Surrogate-model predictions

diamond-cubic Ge, substitutional P impurity paired with a substitutional N impurity by surrogate HSE06 -> binding energy (positive if they attract) (between neutral defects) 1.47 eV
β-Si3N4 (P6_3/m), Sb dopant on a Si site paired with a C dopant on a Si site by surrogate HSE06 -> binding energy (positive if they attract) (C_Si(-2) + Sb_Si(-3) → C_Si–Sb_Si(-5)) 0.13 eV
ordered Hf0.5Zr0.5O2 (Pc), Cu interstitial paired with a W dopant on a Hf site, compositionally ordered alloy by estimated HSE06 -> binding energy (positive if they attract) (W_Hf(-2) + Cu_i(-1) → W_Hf–Cu_i(-3)) 0.98 eV
HfO2 (Pca2_1), interstitial O paired with a Se dopant on an O site by estimated HSE06 -> binding energy (positive if they attract) (Se_O(-2) + O_i(-2) → Se_O–O_i(-4)) 0.43 eV
β-Ga2O3, Re dopant on a Ga site paired with an In dopant on a Ga site by ML-predicted HSE06 -> binding energy (positive if they attract) (In_Ga(0) + Re_Ga(+2) → In_Ga–Re_Ga(+2)) -0.01 eV
alpha-quartz SiO2, H interstitial paired with a Na dopant on a Si site by surrogate HSE06 -> binding energy (positive if they attract) (Na_Si(-3) + H_i(+1) → Na_Si–H_i(-2)) 4.21 eV
monoclinic ZrO2 (P21/c), Ag on Zr's site next to Cu on Zr's site by ML-HSE06 -> binding energy (positive if they attract) (Ag_Zr(-1) + Cu_Zr(-1) → Ag_Zr–Cu_Zr(-2)) 0.91 eV
sapphire (Al2O3), P dopant on an Al site paired with a Cl dopant on an O site by ML-HSE06 -> binding energy (positive if they attract) (Cl_O(+1) + P_Al(-4) → Cl_O–P_Al(-3)) 3.1 eV
diamond cubic Si (Fd-3m), interstitial K next to interstitial Ni by surrogate HSE06 -> binding energy (positive if they attract) (K_i(+1) + Ni_i(0) → K_i–Ni_i(+1)) 0.04 eV
rhombohedral LaAlO3 (R-3c), Cu dopant on a La site paired with a Ca dopant on a La site by surrogate HSE06 -> binding energy (positive if they attract) (between neutral defects) 0.52 eV
rutile TiO2 (P4_2/mnm), Nb dopant on a Ti site paired with an Ag dopant on a Ti site by estimated HSE06 -> binding energy (positive if they attract) (between neutral defects) 2.72 eV
rutile GeO2 (P4_2/mnm), S dopant on an O site paired with a P dopant on an O site by ML-predicted HSE06 -> binding energy (positive if they attract) (P_O(+5) + S_O(0) → P_O–S_O(+5)) 1.16 eV